Surrogate-model predictions

Task: estimate the surrogate HSE result for interstitial P diffusion in Ge [#227] (diamond-cubic, q = +1).
Answer: migration barrier 0.45 eV

Task: estimate the surrogate r²SCAN result for Ru migration by the interstitial mechanism in Si2N2O [Cmc21] (orthorhombic, charge +1).
Answer: migration barrier 0.69 eV

Task: estimate the surrogate r²SCAN result for interstitial Ti diffusion in Si$_{3}$N$_{4}$ [#176] (β-phase, q = 0).
Answer: migration barrier 0.54 eV

Task: estimate the ML-r²SCAN result for interstitial As diffusion in GaP [#216] (zinc-blende, q = +1).
Answer: migration barrier 0.72 eV

Task: estimate the surrogate r²SCAN result for interstitial C diffusion in Sc$_{2}$O$_{3}$ [#206] (bixbyite, q = 0).
Answer: migration barrier 2.13 eV

Task: estimate the surrogate r²SCAN result for interstitial Hf diffusion in TiO$_{2}$ [#136] (rutile, q = +2).
Answer: migration barrier 1.84 eV

Q: What does ML-r²SCAN give for Ti migration by the vacancy mechanism in BAs [F-43m] (zinc-blende, on B's site, paired with a vacancy of B, charge -1)?
A: The migration barrier is 3.58 eV.

Task: estimate the ML-estimated r²SCAN result for interstitial Re diffusion in Al$_{2}$O$_{3}$ [#12] (θ-phase, q = +3).
Answer: migration barrier 1.47 eV

Task: estimate the estimated r²SCAN result for interstitial Mo diffusion in WSe$_{2}$ [#194] (bulk 2H, q = +1).
Answer: migration barrier 1.32 eV

Task: estimate the estimated HSE result for W migration by the interstitial mechanism in HfSiO4 [I41/amd] (zircon-type, charge +4).
Answer: migration barrier 1.23 eV

Task: estimate the estimated r²SCAN result for interstitial F diffusion in Nb [#229] (bcc).
Answer: migration barrier 0.74 eV

Task: estimate the ML-predicted HSE result for S migration by the interstitial mechanism in Y3Al5O12 [Ia-3d] (garnet, charge -2).
Answer: migration barrier 1.13 eV